Estimates for ideal, clean interfaces

Calculations on Mo2B(101) with an Al(111) overlayer with ML-estimated r2SCAN+rVV10 (remark: this method has passed no lab check, and failed one on pairs that react) yield a W_sep of 3.81 J/m².
With ML-estimated r2SCAN+rVV10, we obtain for Ag3PSe4(010) covered by TaNi2(110) (remark: this method failed a lab check: work of separation) a W_sep of 2.04 J/m².
With ML-estimated r2SCAN+rVV10, we obtain for NaO(0001) covered by NbBO4(100) a W_sep of 1.14 J/m².
Calculations on YGe3(010) covered by PtSe2(0001) with ML-estimated r2SCAN+rVV10 yield a W_sep of 1.76 J/m².
Calculations on Pbca PdSe2(001) on P-43n Ag3PO4(110) with ML-estimated r2SCAN+rVV10 yield a W_sep of 0.68 J/m².
With ML-estimated r2SCAN+rVV10, we obtain for RbPrSe2(10-11) covered by NiGe(011) (remark: this method failed a lab check: work of separation) a W_sep of 0.65 J/m².
Calculations on SrN2O6(110) covered by ZrTe(10-10) with ML-estimated r2SCAN+rVV10 (remark: this method failed a lab check: work of separation) yield a W_sep of 0.27 J/m².
Calculations on TlAlF4(001) covered by PaAs(100) with ML-estimated r2SCAN+rVV10 (remark: this method failed a lab check: work of separation) yield a W_sep of 0.29 J/m².
Calculations on PbBr2(100) covered by YSb(100) with ML-estimated r2SCAN+rVV10 (remark: this method failed a lab check: work of separation) yield a W_sep of 0.71 J/m².
Calculations on NaYS2(0001) covered by Ti4O5(101) with ML-estimated r2SCAN+rVV10 (remark: this method failed a lab check: work of separation) yield a W_sep of 1.04 J/m².
With ML-estimated r2SCAN+rVV10, we obtain for Be(0001) on C(001) (diamond structure) (remark: this method failed its lab check) a W_sep of 2.96 J/m².
Calculations on Pm-3m VIr3(100) on P-6m2 NbN(10-11) with ML-estimated r2SCAN+rVV10 yield a W_sep of 5.06 J/m².
With ML-estimated r2SCAN+rVV10, we obtain for TbMg(100) covered by V3Si(100) a W_sep of 2.97 J/m².
With ML-estimated r2SCAN+rVV10, we obtain for Co2FeAl(111) covered by TiSe2(0001) a W_sep of 1.59 J/m².
Calculations on ZnSiN2(010) covered by LaSb(100) with ML-estimated r2SCAN+rVV10 (remark: this method failed a lab check: work of separation) yield a W_sep of 1.1 J/m².
With ML-estimated r2SCAN+rVV10, we obtain for Ag(100) covered by HfB2(10-11) a W_sep of 2.51 J/m².
Calculations on hexagonal MoS2(0001) covered by SrMoO4(001) with ML-estimated r2SCAN+rVV10 yield a W_sep of 0.32 J/m².
With ML-estimated r2SCAN+rVV10, we obtain for P42/mnm TiO2(100) on P-3m1 Hf2N2S(01-11) a W_sep of 0.93 J/m².
With ML-estimated r2SCAN+rVV10, we obtain for I-42m Cu2CdSiTe4(001) on Fm-3m PbS(100) a W_sep of 0.54 J/m².
Calculations on Cs2SnCl6(111) covered by Lu2Si2O7(010) with ML-estimated r2SCAN+rVV10 yield a W_sep of 0.69 J/m².
Calculations on GaGeTe(0001) covered by YGe3(001) with ML-estimated r2SCAN+rVV10 (remark: this method failed a lab check: work of separation) yield a W_sep of 0.43 J/m².
Calculations on GaS(0001) covered by HfGeTe4(010) with ML-estimated r2SCAN+rVV10 yield a W_sep of 0.15 J/m².
With ML-estimated r2SCAN+rVV10, we obtain for Be(0001) on YSi(111) (CrB structure) (remark: this method has passed no lab check, and failed one on pairs that react) a W_sep of 2.1 J/m².
Calculations on I4/mcm Pt3Ge(101) on Pnna BiNbO4(010) with ML-estimated r2SCAN+rVV10 (remark: this method failed a lab check: work of separation) yield a W_sep of 0.81 J/m².
With ML-estimated r2SCAN+rVV10, we obtain for TaN(11-20) [P-6m2] covered by Nb21S8(110) a W_sep of 4.35 J/m².
Calculations on CdBr2(0001) [4H polytype] covered by Zr5Te4(100) with ML-estimated r2SCAN+rVV10 (remark: this method failed a lab check: work of separation) yield a W_sep of 0.24 J/m².
With ML-estimated r2SCAN+rVV10, we obtain for KNbO3(100) covered by Cu2ZnSiTe4(001) a W_sep of 0.6 J/m².
Calculations on hexagonal MoS2(0001) covered by Pt(111) with ML-estimated r2SCAN+rVV10 (remark: this method failed a lab check: work of separation) yield a W_sep of 1.16 J/m².
Calculations on ZnTe(110) covered by Fe3O4(100) with ML-estimated r2SCAN+rVV10 (remark: this method failed a lab check: work of separation) yield a W_sep of 0.57 J/m².
With ML-estimated r2SCAN+rVV10, we obtain for Immm K2PtS2(011) on Fd-3m C(100) a W_sep of 0.76 J/m².
Calculations on RbCl(110) covered by Hf2Si(211) with ML-estimated r2SCAN+rVV10 (remark: this method failed a lab check: work of separation) yield a W_sep of 0.6 J/m².
Calculations on ScF3(110) covered by UO3(100) with ML-estimated r2SCAN+rVV10 yield a W_sep of 1.15 J/m².